# Properties predicted by machine learning for possibly hypothetical materials

formula & theory & remark & conduction band discontinuity ΔE_c (positive if higher in the insulator) [eV] \\
\hline
amorphous Sm0.7Si0.3O0.66N0.66/gallium nitride heterojunction & ML-r2SCAN with hybrid band edges & a learned potential made the glass; this method failed a lab check; 4f levels left out & 1.09 \\
amorphous Ga0.7Y0.3O1.5 on InGaAs2 & ML-r2SCAN with hybrid band edges & a learned potential made the glass; this method failed a lab check & 1.38 \\